- BaVCu2Te3S2 (P21), (001) surface: ML-r2SCAN+rVV10 surface energy 0.3 J/m2
- orthorhombic yttrium magnesium tantalum oxide (Y16Mg7TaO48) (No. 69), (001) surface: ML-r2SCAN surface energy 0.9 J/m2
- monoclinic potassium strontium plutonium oxide (K2Sr2PuO6) (No. 12), (10-1) surface: ML-r2SCAN surface energy 0.5 J/m2
- trigonal MgRh3Ga2 intermetallic (No. 164), (11-20) surface: ML-r2SCAN+rVV10 surface energy 2.0 J/m2
- cubic magnesium silver antimonide (MgAgSb) (No. 216), (110) surface: ML-r2SCAN surface energy 0.6 J/m2
- triclinic Cr7InTe8I8(110) surface (No. 2): ML-r2SCAN+rVV10 surface energy 0.3 J/m2
- monoclinic lutetium oxide (Lu4O) (No. 15), (100) surface: ML-r2SCAN+rVV10 surface energy 1.3 J/m2
- hexagonal titanium molybdenum aluminum carbide (TiMo2Al2C2) (No. 194), (0001) surface: ML-r2SCAN surface energy 1.8 J/m2